Estimates, from a fitted model

ML-estimated forbidden gap [electronvolts]
Sr0.3Ba2.7SiO: 0.63
GaAs0.06P0.94: 2.18
GaInSe3: 2.12
Cs1.98K0.02Si3MgS8: 4.10
AgCrGeSe4: 0.94
Sr3In2(PO4)4: 4.35
RePbClS4: 1.41
TlBiMn2S6: 1.12
Cs3AsN3O9F3: 4.07
CoAs0.7Ti0.3S: 0.23
Sr2.5Ba0.5BiN: 0.88
Cu2.01Zn0.927Cd0.103Sn0.98Se4: 1.02
Ba0.96Sr0.04GdCuSe3: 1.97
As1.75P0.25S3: 2.48
MnTe0.8Se0.2: 1.90
NaB3P2W1.5S8.5: 2.10
SCl0.5OF1.5: 5.45
Ba0.72Co0.28O: 2.14
NaAg3Se2: 0.93
Y0.2Al0.8As: 1.58
Zn0.54Hg0.46Se: 0.85
ReSe1.95Te0.05Cl12: 2.07
BiOI0.98Cl0.02: 1.78
Na0.56K0.44Ag2PS4: 2.87